Predictions of a model fitted to DFT for real and hypothetical materials.

1. Mg₆Zn₈Cu₁₀Pd₁₂Au₉ in C2/m: ML-DFT-r2SCAN E_coh with spin-orbit coupling 3.54 eV/atom